compound & method & valence offset (film less substrate) [eV] \\
\hline
CaO(100) [Fm-3m]/SrBr2(001) [P4/n] & ML-r2SCAN+rVV10 with HSE06 band edges & 0.95 \\